Surrogate-model predictions

According to ML-predicted hybrid DFT (HSE06), the (C_Mg + Hf_Mg) complex in magnesium oxide (remark: shallow levels aren't counted) has a transition level below conduction band (0/-1) of 1.27 eV.
According to ML-hybrid DFT (HSE06), N on O's site next to interstitial H in rutile SnO2 (P42/mnm) (remark: shallow levels aren't counted) has a transition level below conduction band (+1/0) of 1.81 eV.
At the estimated hybrid DFT (HSE06) level, the (F_O + Fe_Si) complex in hafnon (hafnium silicate) (remark: shallow levels aren't counted) shows a transition level below conduction band (+2/+1) of 6.63 eV.
At the ML-hybrid DFT (HSE06) level, the (C_O + F_i) complex in beta-gallium(III) oxide (remark: shallow levels aren't counted) shows a transition level below conduction band (0/-1) of 1.35 eV.
According to ML-hybrid DFT (HSE06), the (Sn_C + N_i) complex in 4H-silicon carbide (remark: shallow levels aren't counted) has a transition level below conduction band (0/-1) of 1.19 eV.
At the surrogate hybrid DFT (HSE06) level, Mg on Zr's site next to interstitial Li in monoclinic ZrO2 (P21/c) (remark: shallow levels aren't counted) shows a transition level below conduction band (+1/-1) of 4.13 eV.
According to ML-predicted hybrid DFT (HSE06), Ga on Ge's site next to interstitial Cr in diamond-cubic Ge (Fd-3m) (remark: shallow levels aren't counted) has a transition level below conduction band (+1/0) of 0.34 eV.
According to estimated hybrid DFT (HSE06), the (F_O + Lu_Hf) complex in hafnia (#29) (remark: shallow levels aren't counted) has a transition level below conduction band (+1/0) of 5.68 eV.
According to surrogate hybrid DFT (HSE06), the (As_Si + K_i) complex in low quartz (silica) (remark: shallow levels aren't counted) has a transition level below conduction band (0/-2) of 0.68 eV.
At the ML-hybrid DFT (HSE06) level, the (Se_S + Co_i) complex in 2H-tungsten disulfide (remark: shallow levels aren't counted) shows a transition level below conduction band (+1/0) of 0.25 eV.
At the estimated hybrid DFT (HSE06) level, the (As_Sc + Ga_Sc) complex in cubic scandia (#206) (remark: shallow levels aren't counted) shows a transition level below conduction band (0/-2) of 1.23 eV.
According to ML-estimated hybrid DFT (HSE06), Fe on Al's site next to interstitial Cl in wurtzite AlN (P63mc) (remark: shallow levels aren't counted) has a transition level below conduction band (-1/-2) of 1.54 eV.
At the ML-predicted hybrid DFT (HSE06) level, the (Ca_Ge + Se_O) complex in quartz-type germania (remark: shallow levels aren't counted) shows a transition level below conduction band (+1/0) of 3.35 eV.
According to ML-hybrid DFT (HSE06), the (B_Y + O_i) complex in C-type yttria (remark: shallow levels aren't counted) has a transition level below conduction band (0/-2) of 3.56 eV.
At the estimated hybrid DFT (HSE06) level, the (Cl_Se + F_Se) complex in 2H-tungsten diselenide (#194) (remark: shallow levels aren't counted) shows a transition level below conduction band (+2/+1) of 0.94 eV.
According to surrogate hybrid DFT (HSE06), interstitial Be next to interstitial H in wurtzite GaN (P63mc) (remark: shallow levels aren't counted) has a transition level below conduction band (+3/+1) of 1.76 eV.
According to ML-predicted hybrid DFT (HSE06), Be on Al's site next to interstitial O in alpha-Al2O3 (R-3c) (remark: shallow levels aren't counted) has a transition level below conduction band (+2/+1) of 7.61 eV.
According to surrogate hybrid DFT (HSE06), N on O's site next to a vacancy of Hf in HfZrO4 (Pc) (an ordered alloy) (remark: shallow levels aren't counted) has a transition level below conduction band (+3/+1) of 3.69 eV.
At the estimated hybrid DFT (HSE06) level, the (V_Si + N_i) complex in silicon (remark: shallow levels aren't counted) shows a transition level below conduction band (0/-1) of 0.36 eV.
At the estimated hybrid DFT (HSE06) level, Ti on Zn's site next to a vacancy of Zn in ZnTe (F-43m) (remark: shallow levels aren't counted) shows a transition level below conduction band (0/-1) of 1.23 eV.
According to ML-estimated hybrid DFT (HSE06), the (Zr_In + Mn_i) complex in IGZO (#10) (alloy with ordered site occupancy) (remark: shallow levels aren't counted) has a transition level below conduction band (+2/+1) of 0.56 eV.
According to ML-hybrid DFT (HSE06), the (Be_B + In_B) complex in cubic boron nitride (remark: shallow levels aren't counted) has a transition level below conduction band (0/-1) of 4.54 eV.